Formula; Space group; Theory; Result
Ta5Y2W; Pbam, No. 55; ML-DFT-r2SCAN; total DOS at the Fermi energy calculated with SOC 1.05 per eV per atom
Bi3In5Te12; Ia-3d, No. 230; ML-HSE06+D3, of the electrons alone, at long wavelengths; birefringence Δn 0.010
Gd2FeAu3; R3; ML-DFT-r2SCAN; magnetisation μ_0M 0.788 T
Ba3CeScSe6; R-3c, No. 167; ML-r2SCAN+rVV10; phonon free energy F_ph(298 K) -48 meV/atom